# Neural-network predictions for known or invented materials (not calculations)

We ran ML-DFT-r2SCAN on NbZnGaAl [Pmmm] and found that its reflectivity (633 nm) is 44.2 %.
When SrLaBi [P4/nmm] is calculated with ML-r2SCAN+rVV10, the reflectivity (633 nm) is 34.9 %.
When BaCeCuSi3 [Fmmm] is calculated with ML-DFT-r2SCAN, the reflectivity (633 nm) is 45.6 %.
We ran ML-r2SCAN+rVV10 on Ta2RhSe6 [C2/m] and found that its reflectivity (633 nm) is 35.2 %.
When MnCu4Al [Cmmm] is calculated with ML-DFT-r2SCAN, the reflectivity (633 nm) is 56.1 %.
We ran ML-DFT-r2SCAN on Mn15Sn6B6W5 [Fmm2] and found that its reflectivity (633 nm) is 54.9 %.
When Ba2Pt12P7 [P-3] is calculated with ML-DFT-r2SCAN, the reflectivity (633 nm) is 48.9 %.
We ran ML-r2SCAN+rVV10 on La4SiNb3 [I4/mmm] and found that its reflectivity (633 nm) is 60.8 %.
When MgNi4B [P6/mmm] is calculated with ML-DFT-r2SCAN, the reflectivity (633 nm) is 61.4 %.
We ran ML-DFT-r2SCAN on BaLa7V8P16Pd8 [Pmma] and found that its reflectivity (633 nm) is 46.2 %.
When LaYPbSe [R3m] is calculated with ML-r2SCAN+rVV10, the reflectivity (633 nm) is 37.6 %.
We ran ML-DFT-r2SCAN on Ti7Te4Se4 [Imm2] and found that its reflectivity (633 nm) is 42.0 %.